Estimates, from a fitted model

# ML-estimated forbidden gap [eV]; ML-estimated Hill shear modulus [GPa]; ML-estimated heat conductivity [W/m·K]; ML-estimated enthalpy of formation [eV per atom]
Ga$_{0.01}$Si$_{0.99}$: 1.2 60 57 -0.05
Ag9 In1 Se6: 0.74 13.5 0.25 -0.23
Cs3 Mo3 O13 P1: 3.1 14.3 1.2 -2.24
Fe$_{1.95}$Ni$_{0.05}$O$_{3}$: 2.1 77 9 -1.70
Ba0.97Pd0.03Na2SnS4: 2.9 15.2 1.3 -1.37
H3 I1 Sn1: 4.1 4.56 1.9 0.00
Ag3 Te3 Tm1: 0.56 16.2 0.42 -0.61
BeBr$_{1.94}$Cl$_{0.06}$: 6.6 7.0 2.1 -1.25